According to ML-r2SCAN+rVV10, tetragonal Sr$_{2}$Ca$_{2}$Bi$_{2}$O (space group I4/mmm) has a vibrational free energy (298 K) of -38 meV/atom. At the ML-r2SCAN level, LaIn3N4 (space group Cm) shows a vibrational free energy (298 K) of 19 meV/atom. According to ML-r2SCAN, cubic Nb$_{3}$Al$_{3}$Rh$_{2}$ (space group Pm$\bar{3}$m) has a vibrational free energy (298 K) of 0 meV/atom. According to ML-r2SCAN+rVV10, monoclinic Na$_{5}$Y$_{2}$In$_{3}$Te$_{10}$ (space group P2$_{1}$/c) has a vibrational free energy (298 K) of -61 meV/atom. According to ML-r2SCAN+rVV10, C10K8MnO6 (space group C2/c) has a vibrational free energy (298 K) of 38 meV/atom. At the ML-r2SCAN+rVV10 level, monoclinic Sr$_{2}$SiSn$_{28}$Te$_{9}$Se$_{23}$ (space group Pm) shows a vibrational free energy (298 K) of -64 meV/atom. According to ML-r2SCAN, trigonal BaCa$_{2}$FeH$_{8}$ (space group P$\bar{3}$m1) has a vibrational free energy (298 K) of 120 meV/atom. At the ML-r2SCAN level, SrGaAsO (space group P63mc) shows a vibrational free energy (298 K) of -7 meV/atom. At the ML-r2SCAN level, Sr4Sc6O12Se (space group P1) shows a vibrational free energy (298 K) of 26 meV/atom. According to ML-r2SCAN+rVV10, orthorhombic La$_{3}$C (space group Immm) has a vibrational free energy (298 K) of -51 meV/atom. According to ML-r2SCAN+rVV10, triclinic CdAl$_{2}$MnAs$_{4}$ (space group P$\bar{1}$) has a vibrational free energy (298 K) of -20 meV/atom. At the ML-r2SCAN level, monoclinic Cs$_{2}$H$_{2}$As$_{2}$Se$_{7}$ (space group C2/c) shows a vibrational free energy (298 K) of -26 meV/atom.